A fitted model's guesses for possibly hypothetical materials (not calculations):

Y$_2$Ni$_2$O$_5$ in P2$_1$/c, $\mathrm{Cl_{O}}$
functional: ML-HSE06
remark: further charges may be stable
(1+/0) charge transition level above the VBM: 2.80 eV

Y$_2$CdSe$_4$ in Pnma, $\mathrm{Se_{Cd}}$
functional: ML-r²SCAN with HSE06 band edges
remark: further charges may be stable
(1+/0) charge transition level above the VBM: 0.63 eV

SrAu2O4 in I41/a, Sc on Sr's site
functional: ML-HSE06
remark: further charges may be stable
(1+/0) charge transition level above the VBM: 2.56 eV

Mg$_4$Ta$_2$O$_9$ in P$\bar{3}$c1, $\mathrm{Co_{Ta}}$
functional: ML-HSE06
remark: further charges may be stable
(1+/0) charge transition level above the VBM: 0.62 eV

CaY$_2$TiO$_6$ in R3, $\mathrm{Ti_{Y}}$
functional: ML-HSE06
remark: further charges may be stable
(1+/0) charge transition level above the VBM: 4.14 eV

half-Heusler HoPdBi, $\mathrm{Te_{Bi}}$
functional: ML-r²SCAN with HSE06 band edges
remark: further charges may be stable; 4f levels left out
(1+/0) charge transition level above the VBM: 0.18 eV

CaWO4 in I41/a, O vacancy
functional: ML-HSE06
remark: further charges may be stable
(1+/0) charge transition level above the VBM: 3.58 eV

Ba$_3$Bi$_2$O$_6$ in I4/mmm, $\mathrm{v_{Bi}}$
functional: ML-HSE06
remark: further charges may be stable
(1+/0) charge transition level above the VBM: 0.21 eV